These calculated values have been blurred a little, so none is exact.

Checked the approximate r²SCAN energy difference, bulk interstitial in In₀.₅Ga₀.₅As minus principal interface site for Cu as an interstitial at the interface of In0.5Al0.5As on In0.5Ga0.5As(001) (1.44×10¹⁴ per cm²) and got about -0.11 eV.
Checked the approximate HSE E_rel (N site, In₀.₂₅Ga₀.₇₅N interior, main interface site = 0) for Sb in place of N at the interface of In0.25Ga0.75N on GaN(0001) (2.85×10¹⁴ per cm²) and got 0.1 eV.
The predicted energy at the substitutional site in the sixth Ge atomic layer relative to the main interface site for S substituting for Ge or Si at the interface between Si₀.₅Ge₀.₅ and the Ge(001) substrate (1.55×10¹⁴/cm²) (remark: the alloy is an ordered stand-in), using approximate r²SCAN, is about 0.26 eV.
For the energy difference ΔE for Si-site substitution in bulk-like Si, measured from the main interface site of substitutional P on Ge or Si sites at the Ge/Si(001) interface (1.69×10¹⁴/cm²), approximate HSE yields -0.08 eV.
At the approximate HSE level, the energy difference ΔE for Si-site substitution in bulk-like Si, measured from the main interface site for the Si₀.₇₅Ge₀.₂₅/Si(001) heterostructure with an interfacial Ge or Si atom replaced by B (1.69×10¹⁴/cm²) (remark: the alloy is an ordered stand-in) is about 0.1 eV.
If approximate r²SCAN is used for H as an interstitial at the interface of Al0.5Ga0.5As on GaAs(001) (1.56×10¹⁴ per cm²), the resulting energy difference, bulk interstitial in Al₀.₅Ga₀.₅As minus principal interface site is -0.07 eV.
Evaluating the energy at the substitutional site in the sixth Si atomic layer relative to the main interface site for substitutional In on Ge or Si sites at the Ge/Si(001) interface (1.69×10¹⁴/cm²) with approximate r²SCAN gives 0.5 eV.
For substitutional Pb on Ge or Si sites at the Ge/Si₀.₂₅Ge₀.₇₅(001) interface (1.59×10¹⁴/cm²) (remark: the alloy is an ordered stand-in), the dopant energy on the Ge lattice site in the second Ge atomic layer from the interface, relative to the primary interface site expected from approximate HSE is 0.01 eV.
The approximate HSE data give the energy difference ΔE for Si-site substitution in bulk-like Si, measured from the main interface site for substitutional Sb on Ge or Si sites at the Ge/Si(110) interface (1.59×10¹⁴/cm²) as -0.02 eV.
Property: energy difference ΔE for Ge-site substitution in bulk-like Ge, measured from the main interface site; system: Al in place of Ge or Si at the interface of Ge on Si(110) (1.59×10¹⁴ per cm²); approximate r²SCAN value: -0.1 eV.
Property: energy difference, bulk interstitial in GaN minus principal interface site; system: H_i at the AlN/GaN(0001) heterointerface (2.85×10¹⁴/cm²); approximate HSE value: about 0.1 eV.
For Se incorporated on the As sublattice at the In₀.₅Al₀.₅As-on-In₀.₅Ga₀.₅As(001) interface (1.44×10¹⁴/cm²), the E_rel (As site, In₀.₅Al₀.₅As interior, main interface site = 0) expected from approximate HSE is about 0.1 eV.
The approximate r²SCAN data give the energy on the substitutional site in the fifth atomic layer of Si relative to the main interface site for Al in place of Ge or Si at the interface of Ge on Si(110) (1.59×10¹⁴ per cm²) as about 0.61 eV.
Our approximate HSE estimate of the E(In site, 1st atomic layer of InP) − E(main interface site) for the Fe-for-Al or Fe-for-In substitution at the heterointerface of In₀.₅Al₀.₅As on (001)-oriented InP (1.43×10¹⁴/cm²) is 0.0 eV.
The entry for the Cd-for-Al or Cd-for-Ga substitution at the heterointerface of AlAs on (001)-oriented GaAs (1.56×10¹⁴/cm²) records the approximate HSE E_rel (Al site, AlAs interior, main interface site = 0) as 0.10 eV.
With approximate r²SCAN, the energy change on moving the dopant from the main interface site to the Ge site in the sixth atomic layer on the Si₀.₇₅Ge₀.₂₅ side for the Si-on-Si₀.₇₅Ge₀.₂₅(001) heterojunction with Se incorporated on an interfacial Ge or Si lattice site (1.66×10¹⁴/cm²) (remark: the alloy is an ordered stand-in) is about -0.02 eV.
At the approximate r²SCAN level, the energy difference ΔE (Ge site in the 2nd Si₀.₂₅Ge₀.₇₅ atomic plane minus main interfacial site) for substitutional Sn on Ge or Si sites at the Ge/Si₀.₂₅Ge₀.₇₅(001) interface (1.59×10¹⁴/cm²) (remark: the alloy is an ordered stand-in) is -0.01 eV.
We consider the B-for-Al or B-for-In substitution at the heterointerface of In₀.₅Al₀.₅As on (001)-oriented InP (1.43×10¹⁴/cm²), for which the approximate r²SCAN E(In site, 1st atomic layer of InP) − E(main interface site) is 0.07 eV.
